Task: estimate the ML-r2SCAN+rVV10 with HSE06 band edges result for a substitutional nitrogen impurity at the sulfur site in tetragonal AgIn₂AsS₂ (No. 119) (in the growth that favours it most) (remark: further charges may be stable).
Answer: formation energy with the Fermi level at midgap 3.38 eV

Q: What does ML-r2SCAN with hybrid band edges give for amorphous Ta0.6In0.4O1.8N0.2 on Si (remark: a learned potential made the glass; this method failed a lab check)?
A: The conduction band discontinuity (Ta₀.₆In₀.₄O₁.₈N₀.₂ relative to Si) is 0.37 eV.

Q: What does ML-HSE06 hybrid DFT give for triclinic NaTlHgPdF₆ (No. 1)?
A: The estimated band gap Eg is 3.04 eV.

Q: What does ML-r2SCAN+rVV10 give for orthorhombic Cs₂RbMgBr₅ (No. 71)?
A: The electron band mass is 0.38 m0.